Estimates for ideal, clean interfaces

Calculations on orthorhombic NbB(001) on a TaN(10-11) (P-6m2) substrate with surrogate r²SCAN+rVV10 yield a separation work of 4.1 J/m2.
Calculations on monoclinic MoO<sub>2</sub>(010) on a tetragonal MnPt(001) substrate with surrogate r²SCAN+rVV10 yield a separation work of 2.5 J/m2.
Calculations on P21/c Co2Al9(101) on Pmmn Cu3Ge(001) with surrogate r²SCAN+rVV10 yield a separation work of 2.5 J/m2.
With surrogate r²SCAN+rVV10, we obtain for rhombohedral InSe(0001) on a trigonal Sm<sub>2</sub>O<sub>2</sub>S(0001) substrate a separation work of 0.4 J/m2.
With surrogate r²SCAN+rVV10, we obtain for tetragonal SrHBr(001) on a tetragonal Pb<sub>2</sub>ZrTiO<sub>6</sub>(110) [perovskite (100)] substrate a separation work of 0.5 J/m2.
With surrogate r²SCAN+rVV10, we obtain for trigonal PtTe<sub>2</sub>(0001) on a rhombohedral BaNiF<sub>6</sub>(11-20) substrate (remark: this method failed a lab check: work of separation) a separation work of 0.5 J/m2.
With surrogate r²SCAN+rVV10, we obtain for cubic Pt(111) on a monoclinic BiO<sub>2</sub>(11-1) substrate (remark: this method failed a lab check: work of separation) a separation work of 1.4 J/m2.
With surrogate r²SCAN+rVV10, we obtain for rhombohedral KPrO<sub>2</sub>(10-14) on a cubic SrN<sub>2</sub>O<sub>6</sub>(110) substrate a separation work of 0.7 J/m2.
With surrogate r²SCAN+rVV10, we obtain for hexagonal Nb<sub>2</sub>GaC(0001) on a hexagonal MoP(10-10) substrate a separation work of 4.6 J/m2.
With surrogate r²SCAN+rVV10, we obtain for monoclinic Pd<sub>7</sub>Se<sub>2</sub>(001) on a tetragonal Pt<sub>2</sub>Si(112) substrate a separation work of 2.9 J/m2.
Calculations on tetragonal CuAl<sub>2</sub>(211) on a hexagonal Zr<sub>5</sub>Al<sub>3</sub>C(10-11) substrate with surrogate r²SCAN+rVV10 yield a separation work of 3.3 J/m2.
Calculations on hexagonal Ru<sub>2</sub>B<sub>3</sub>(10-12) on a hexagonal Mo<sub>2</sub>GaC(10-10) substrate with surrogate r²SCAN+rVV10 yield a separation work of 4.3 J/m2.
Calculations on rhombohedral KErS<sub>2</sub>(10-14) on a cubic SrTiO<sub>3</sub>(110) substrate with surrogate r²SCAN+rVV10 yield a separation work of 0.7 J/m2.
Calculations on monoclinic TaAs<sub>2</sub>(20-1) on a cubic Co<sub>2</sub>FeAl(110) substrate with surrogate r²SCAN+rVV10 yield a separation work of 2.8 J/m2.
Calculations on cubic ZrMo<sub>2</sub>(110) on an orthorhombic Cr<sub>3</sub>C(011) substrate with surrogate r²SCAN+rVV10 yield a separation work of 6 J/m2.
With surrogate r²SCAN+rVV10, we obtain for hexagonal TaB<sub>2</sub>(0001) on a tetragonal Si<sub>3</sub>Ge(112) [diamond structure (110)] substrate (remark: this method failed a lab check: work of separation) a separation work of 4.1 J/m2.
With surrogate r²SCAN+rVV10, we obtain for rhombohedral AlF<sub>3</sub>(0001) on a tetragonal ZnF<sub>2</sub>(101) substrate a separation work of 1.3 J/m2.
With surrogate r²SCAN+rVV10, we obtain for tetragonal Ti<sub>4</sub>O<sub>5</sub>(100) on a tetragonal MgSiAs<sub>2</sub>(110) substrate (remark: this method failed a lab check: work of separation) a separation work of 1.4 J/m2.
With surrogate r²SCAN+rVV10, we obtain for monoclinic NbAs<sub>2</sub>(001) on a cubic La(111) substrate a separation work of 3.7 J/m2.
Calculations on hexagonal Ru(10-11) on a tetragonal NbRu(110) substrate with surrogate r²SCAN+rVV10 yield a separation work of 5.5 J/m2.
Calculations on tetragonal HfH<sub>2</sub>(101) on an orthorhombic WP<sub>2</sub>(010) substrate with surrogate r²SCAN+rVV10 yield a separation work of 2.3 J/m2.
Calculations on hexagonal Hf(0001) on a cubic CaTe(100) substrate with surrogate r²SCAN+rVV10 (remark: this method failed a lab check: work of separation) yield a separation work of 1.2 J/m2.
With surrogate r²SCAN+rVV10, we obtain for rhombohedral PdCoO<sub>2</sub>(0001) on an orthorhombic TaB(111) substrate a separation work of 5.3 J/m2.
With surrogate r²SCAN+rVV10, we obtain for cubic ErMg(111) on a rhombohedral PdCoO<sub>2</sub>(0001) substrate a separation work of 5.7 J/m2.
With surrogate r²SCAN+rVV10, we obtain for cubic Th(100) on a hexagonal Co(0001) substrate a separation work of 3.7 J/m2.
With surrogate r²SCAN+rVV10, we obtain for R-3m LiPb(11-20) on R-3c AlF3(11-20) (remark: this method failed a lab check: work of separation) a separation work of 0.7 J/m2.
With surrogate r²SCAN+rVV10, we obtain for rhombohedral CaCN<sub>2</sub>(11-20) on an orthorhombic Ba<sub>3</sub>P<sub>4</sub>(010) substrate a separation work of 0.9 J/m2.
With surrogate r²SCAN+rVV10, we obtain for cubic PtAl(111) on an orthorhombic SrGd<sub>2</sub>O<sub>4</sub>(100) substrate (remark: this method failed a lab check: work of separation) a separation work of 1.2 J/m2.
Calculations on Fm-3m CaF2(111) on Fm-3m TbN(100) with surrogate r²SCAN+rVV10 yield a separation work of 0.8 J/m2.
With surrogate r²SCAN+rVV10, we obtain for tetragonal Hf<sub>3</sub>Te<sub>2</sub>(001) on a cubic Nb(100) substrate a separation work of 1.6 J/m2.
With surrogate r²SCAN+rVV10, we obtain for P-3m1 SiTe2(01-11) on C2/m CuAl(10-1) a separation work of 1.3 J/m2.
With surrogate r²SCAN+rVV10, we obtain for P63/mmc AuSn(10-10) on Cmcm TaB(010) a separation work of 3.2 J/m2.